Learned estimates of DFT results.

ML-r²SCAN predicts that TaGaRa2O6 in I4/m, no. 87 has an E_b (hole polaron) of 268 meV.
ML-r²SCAN predicts that IrAlIn7O8 in F-43m, no. 216 has an E_b (hole polaron) of 158 meV.